Approximate values from a learned model (not simulated directly):

Task: estimate the ML-r²SCAN result for CaLaAlSiO6 in F-43m, no. 216 (at 300 K).
Answer: isotopically pure lattice thermal conductivity 10.4 W/(m K)

Q: What does ML-r²SCAN give for Rb3YBi2 in Ibam (temperature: 300)?
A: The mean lattice thermal conductivity with one isotope of each element at 300 K by the Boltzmann equation in r2SCAN is 0.48 W/(m K).

Q: What does ML-r²SCAN give for cesium barium chloride (Cs6BaCl8) in P-1, no. 2 (at 300 K)?
A: The isotopically pure lattice thermal conductivity is 0.58 W/(m K).

Q: What does ML-r²SCAN give for magnesium platinum sulfide (MgPt4S5) in I-4m2, no. 119 (temperature: 300)?
A: The mean lattice thermal conductivity with one isotope of each element at 300 K by the Boltzmann equation in r2SCAN is 28.4 W/(m K).